Surrogate-model predictions

Calculations on migration of the Y_{Hf}–v_{Hf} pair in polar orthorhombic hafnium dioxide (charge state -5) with ML-predicted DFT-r2SCAN yield a migration barrier of 2.77 eV. With ML-estimated DFT-HSE06, we obtain for Cl on C's site next to O on C's site in 4H-SiC (P63mc) a binding energy of the complex (> 0 is attractive) for (Cl_{C}–O_{C}) (q = 0) formed from Cl_{C} (q = 0) + O_{C} (q = 0) of 1.25 eV.